Output of a DFT surrogate

Calculations on the GaAs$_{0.5625}$P$_{0.4375}$/Hg$_{0.1875}$Zn$_{0.0625}$Cd$_{0.3125}$Mg$_{0.4375}$S$_{0.75}$Se$_{0.25}$ heterojunction grown on InP(001) with ML-HSE06 + spin-orbit coupling (remark: this method failed a lab check) yield a CBM of the second layer relative to the first layer of -0.23 eV.

With ML-HSE06 + spin-orbit coupling, we obtain for the In$_{0.0625}$Ga$_{0.9375}$As$_{0.0625}$Sb$_{0.9375}$/In$_{0.0625}$Al$_{0.9375}$As heterojunction grown on InAs(001) (remark: this method failed a lab check) a CBM of the second layer relative to the first layer of 0.00 eV.

Calculations on InAs0.3125P0.6875/InAs0.625P0.375 on InP(110) with ML-HSE06 + spin-orbit coupling (remark: this method failed a lab check) yield a CBM of the second layer relative to the first layer of -0.12 eV.

With ML-HSE06 + spin-orbit coupling, we obtain for Al0.9375Ga0.0625Sb/In0.1875Ga0.8125As0.5Sb0.5 on GaP0.125Sb0.875(001) (remark: this method failed a lab check) a CBM of the second layer relative to the first layer of -0.77 eV.

Calculations on InAs0.1875P0.8125/In0.125Ga0.875As0.25Sb0.75 on InP(001) with ML-HSE06 + spin-orbit coupling (remark: this method failed a lab check) yield a CBM of the second layer relative to the first layer of 0.34 eV.

With ML-HSE06 + spin-orbit coupling, we obtain for the In$_{0.75}$Al$_{0.25}$As$_{0.3125}$P$_{0.125}$Sb$_{0.5625}$/Cd$_{0.9375}$Mg$_{0.0625}$Te heterojunction grown on CdTe(001) (remark: this method failed a lab check) a CBM of the second layer relative to the first layer of 0.56 eV.

With ML-HSE06 + spin-orbit coupling, we obtain for the Si$_{0.375}$Ge$_{0.625}$/Si$_{0.9375}$Ge$_{0.0625}$ heterojunction grown on Si(001) (remark: this method failed a lab check) a CBM of the second layer relative to the first layer of -0.20 eV.

Calculations on the In$_{0.375}$Ga$_{0.625}$As$_{0.4375}$P$_{0.5625}$/Hg$_{0.0625}$Zn$_{0.9375}$S$_{0.625}$Se$_{0.25}$Te$_{0.125}$ heterojunction grown on GaAs(110) with ML-HSE06 + spin-orbit coupling (remark: this method failed a lab check) yield a CBM of the second layer relative to the first layer of -0.04 eV.

With ML-HSE06 + spin-orbit coupling, we obtain for the Si$_{0.0625}$Ge$_{0.90625}$Sn$_{0.03125}$/ZnS$_{0.25}$Se$_{0.625}$Te$_{0.125}$ heterojunction grown on Ge(001) (remark: this method failed a lab check) a CBM of the second layer relative to the first layer of 0.07 eV.

With ML-HSE06 + spin-orbit coupling, we obtain for the AlAs$_{0.8125}$P$_{0.1875}$/Zn$_{0.0625}$Mg$_{0.9375}$S heterojunction grown on AlP$_{0.4375}$Sb$_{0.5625}$(001) (remark: this method failed a lab check) a CBM of the second layer relative to the first layer of 0.40 eV.

With ML-HSE06 + spin-orbit coupling, we obtain for Si0.5625Ge0.40625Sn0.03125/Si on Ge(001) (remark: this method failed a lab check) a CBM of the second layer relative to the first layer of -0.42 eV.

Calculations on the In$_{0.1875}$Ga$_{0.8125}$As$_{0.6875}$Sb$_{0.3125}$/InP heterojunction grown on InAs(001) with ML-HSE06 + spin-orbit coupling (remark: this method failed a lab check) yield a CBM of the second layer relative to the first layer of 0.21 eV.